compound, symmetry, functional, result
Y3Dy12SmK16Te32, "P-1, #2", ML-r²SCAN+rVV10, hole effective mass mh* 0.66 m0
HgMg2Sb2, "C2/c, #15", ML-DFT-r2SCAN, hole effective mass mh* 0.33 m0
RbYSrS3, "P21/m, #11", ML-r²SCAN+rVV10, hole effective mass mh* 1.38 m0
C12H19Br2N3OPd, P-1, ML-r²SCAN+rVV10, hole effective mass mh* 13.9 m0
Ir2LiRbBr8, "R-3, #148", ML-r²SCAN+rVV10, hole effective mass mh* 3.7 m0
C6H5NO4S, "P21/c, #14", "an ML model of a calculation of effective masses (r²SCAN on HSE06's structure, without spin-orbit coupling)", average hole effective mass 7.8 m0
MgY2Po4, "Pnma, #62", ML-DFT-r2SCAN, hole effective mass mh* 0.49 m0
NaAgMnCl6, C2, ML-r²SCAN+U, hole effective mass mh* 5.4 m0